Values estimated by a neural network for possibly hypothetical materials (not calculations)

Crystal & Method & Remark & Interface separation energy [J/m2] \\
\hline
orthorhombic CsS(101) on top of cubic BaTe(100) & ML-r²SCAN+rVV10 & this method failed a lab check & 0.31 \\
Im-3m Nb(110) on P-62m SrAs(10-10) & ML-r²SCAN+rVV10 & this method failed a lab check & 2.18 \\
TaN(10$\bar{1}$0) [P$\bar{6}$m2] on top of cubic SrTe(100) & ML-r²SCAN+rVV10 & this method failed a lab check & 0.54 \\
Fm-3m PtSn2(110) on F-43m BeSe(110) & ML-r²SCAN+rVV10 & this method failed a lab check & 0.34 \\
trigonal Ag$_{2}$F(10$\bar{1}$0) on top of tetragonal GeO$_{2}$(110) & ML-r²SCAN+rVV10 & this method failed a lab check & 1.31 \\
tetragonal MoSi$_{2}$(101) on top of tetragonal NbP(101) & ML-r²SCAN+rVV10 & this method failed a lab check & 2.99 \\
orthorhombic NaAlF$_{4}$(010) on top of orthorhombic ZrGe(110) & ML-r²SCAN+rVV10 & this method failed a lab check & 0.51 \\
Fm-3m Li2Te(111) on R-3m MgCN2(11-20) & ML-r²SCAN+rVV10 & this method failed a lab check & 0.54 \\
hexagonal InN(11$\bar{2}$0) on top of orthorhombic TaVO$_{5}$(101) & ML-r²SCAN+rVV10 & this method failed a lab check & 0.88 \\
hexagonal BN(0001) on top of tetragonal CuBS$_{2}$(101) & ML-r²SCAN+rVV10 & this method failed a lab check & 0.35 \\
cubic ZrIr$_{3}$(111) on top of cubic PbTe(111) & ML-r²SCAN+rVV10 & this method failed a lab check & 1.71 \\
Ia-3d Y3Al5O12(110) on R-3c LaAlO3(10-14) & ML-r²SCAN+rVV10 & this method failed a lab check & 2.51 \\
cubic Cu$_{2}$O(111) on top of tetragonal Cu$_{2}$CdGeSe$_{4}$(001) & ML-r²SCAN+rVV10 & this method failed a lab check & 0.98 \\
tetragonal BaTiO$_{3}$(100) on top of hexagonal WC(10$\bar{1}$0), fit 3 & ML-r²SCAN+rVV10 & this method failed a lab check & 1.30 \\
tetragonal MgH$_{2}$(110) on top of monoclinic Ba$_{2}$TiO$_{4}$(10$\bar{1}$) & ML-r²SCAN+rVV10 & this method failed a lab check & 1.07 \\
cubic InAs(111)A on top of cubic BaTe(100) & ML-r²SCAN+rVV10 & this method failed a lab check & 0.56 \\
trigonal CaI$_{2}$(0001) on top of cubic Xe(100), fit 4 & ML-r²SCAN+rVV10 & this method failed a lab check & 0.12 \\
Fm-3m Rb2S(111) on R-3m MgAl2Se4(0001), fit 2 & ML-r²SCAN+rVV10 & this method failed a lab check & 0.16 \\
cubic RbF(100) on top of rhombohedral B$_{6}$P(0001) & ML-r²SCAN+rVV10 & this method failed a lab check & 0.35 \\
cubic Mo(110) on top of cubic Co$_{2}$MnAl(110) & ML-r²SCAN+rVV10 & this method failed a lab check & 5.28 \\
cubic CdSe(110) on top of monoclinic BaBiO$_{3}$(010), fit 3 & ML-r²SCAN+rVV10 & this method failed a lab check & 0.87 \\
monoclinic Pt$_{3}$Si(10$\bar{1}$) on top of cubic GdSb(100) & ML-r²SCAN+rVV10 & this method failed a lab check & 2.10 \\
trigonal Ti$_{2}$O(10$\bar{1}$0) on top of orthorhombic AuSn$_{4}$(010) & ML-r²SCAN+rVV10 & this method failed a lab check & 2.99 \\
tetragonal CuAl$_{2}$(101) on top of cubic ZnS(110) & ML-r²SCAN+rVV10 & this method failed a lab check & 0.84 \\